Output of a DFT surrogate for possibly hypothetical materials (not simulated directly):

With ML-r²SCAN+rVV10, we obtain for LaMg2MnGaP4 [Pnma] (temperature: 300) a mean lattice thermal conductivity with one isotope of each element at 300 K by the Boltzmann equation in r2SCAN of 4 W/(m K).